At the ML-DFT-HSE06 level, Se vacancy in Ba3Ge4Se [P63mc] (remark: further charges may be stable) shows a charge-state transition level (0/-1) referenced to the VBM of 1.43 eV. At the ML-r2SCAN with HSE06 band edges level, a lithium-on-zinc substitution in pirquitasite (Ag2S4SnZn) [I-4, no. 82] (remark: further charges may be stable) shows a charge-state transition level (0/-1) referenced to the VBM of 0.07 eV.